Machine-learning estimates, not calculations

formula  functional  interfacial work of separation [J/m^2]
rhombohedral Y$_{2}$C(0001)/tetragonal RuO$_{2}$(100) interface  ML-estimated r2SCAN+rVV10  5.1